Estimates for ideal, clean interfaces

ML-predicted r2SCAN+rVV10 predicts that P63/mmc Dy(10-11) on Pm-3m LuPd(110) has a work of separation of 2.2 J/m². ML-predicted r2SCAN+rVV10 predicts that NbSb2(10-1) (C2/m) covered by Bi2Ir2O7(111) (Fd-3m) has a work of separation of 1.2 J/m². ML-predicted r2SCAN+rVV10 gives Zn(0001) (P6_3/mmc) covered by HoHg(100) (Pm-3m) a work of separation of 2.19 J/m². ML-predicted r2SCAN+rVV10 predicts that Zr2Si(001) (I4/mcm) covered by Rh(100) (Fm-3m) has a work of separation of 5.39 J/m². ML-predicted r2SCAN+rVV10 predicts that Fm-3m Na2S(110) on Fd-3m Si(110) has a work of separation of 0.96 J/m². ML-predicted r2SCAN+rVV10 predicts that KSmS2(0001) (R-3m) covered by ThSe(100) (Fm-3m) (remark: this method failed a lab check: work of separation) has a work of separation of 0.16 J/m². ML-predicted r2SCAN+rVV10 predicts that InVO4(011) (Cmcm) covered by LiCoO2(10-14) (R-3m) has a work of separation of 1.14 J/m². ML-predicted r2SCAN+rVV10 gives NiO(100) (Fm-3m) covered by Co2FeAl(111) (Fm-3m) (remark: this method failed a lab check: work of separation) a work of separation of 1.3 J/m². ML-predicted r2SCAN+rVV10 predicts that Bi4Se3(0001) (R-3m) covered by CoSi(100) (P2_13) has a work of separation of 0.92 J/m². ML-predicted r2SCAN+rVV10 gives rutile-type OsO2(110) with a Pt(001) overlayer (remark: this method has passed no lab check, and failed one on pairs that react) a work of separation of 2.08 J/m². ML-predicted r2SCAN+rVV10 gives NdPt2(100) (Fd-3m) covered by CoB(210) (Pnma) a work of separation of 3.37 J/m². ML-predicted r2SCAN+rVV10 predicts that Co2FeSi(110) (Fm-3m) covered by ZrNi3(10-10) (P6_3/mmc) has a work of separation of 4.44 J/m². ML-predicted r2SCAN+rVV10 gives TiO2(101) (anatase type) with a Cu3Au(111) overlayer (remark: this method failed a lab check: a work of adhesion's change between two substrates) a work of separation of 0.72 J/m². ML-predicted r2SCAN+rVV10 predicts that SrAg5(0001) (P6/mmm) covered by Pd2Ge(11-21) (P-62m) has a work of separation of 2.23 J/m². ML-predicted r2SCAN+rVV10 gives Ir(110) (Fm-3m) covered by MoO2(100) (P4_2/mnm) a work of separation of 2.78 J/m². ML-predicted r2SCAN+rVV10 predicts that Pm-3m TiTc(111) on F-43m SiGe(110) (remark: this method failed a lab check: work of separation) has a work of separation of 4.15 J/m². ML-predicted r2SCAN+rVV10 gives Fm-3m Al(111) on Fm-3m Au(111) a work of separation of 2.78 J/m². ML-predicted r2SCAN+rVV10 predicts that C2/m HgCdO2(100) on P2/c ScNbO4(11-1) has a work of separation of 1.44 J/m². ML-predicted r2SCAN+rVV10 predicts that GaAs(100) (F-43m) covered by Tl(10-10) (P6_3/mmc) (remark: this method failed a lab check: work of separation) has a work of separation of 0.81 J/m². ML-predicted r2SCAN+rVV10 predicts that TlInSe2(100) (I4/mcm) covered by SrMg2As2(10-11) (P-3m1) has a work of separation of 0.35 J/m². ML-predicted r2SCAN+rVV10 predicts that WN(0001) (P-6m2) covered by Ti5Se4(110) (I4/m) has a work of separation of 2.78 J/m². ML-predicted r2SCAN+rVV10 gives SrSn(010) (Cmcm) covered by TiO(001) (C2/m) a work of separation of 1.29 J/m². ML-predicted r2SCAN+rVV10 predicts that P21 HfZrO4(001) [ferroelectric hafnia (100)] on R-3c Fe2O3(10-11) has a work of separation of 1.89 J/m². ML-predicted r2SCAN+rVV10 gives LiPb(10-11) (R-3m) covered by Tl(10-10) (P6_3/mmc) a work of separation of 0.92 J/m².